# Properties predicted by machine learning for materials that may not exist

With ML-r2SCAN+rVV10, we obtain for an Au (111) coating on Mg-terminated cubic perovskite-type KMgF<sub>3</sub> (001) (remark: this method failed a lab check) an ideal work of separation of 0.48 J/m².

Calculations on a Sb (0001) coating on berlinite-type GaPO<sub>4</sub> (01−12) with ML-r2SCAN+rVV10 (remark: this method failed a lab check) yield an ideal work of separation of 0.29 J/m².